{"compound": "cubic InNbMn2", "space_group": "Fm-3m, No. 225", "method": "ML-DFT-r2SCAN", "rms band velocity at the Fermi level [×10⁵ m/s]": 3.89}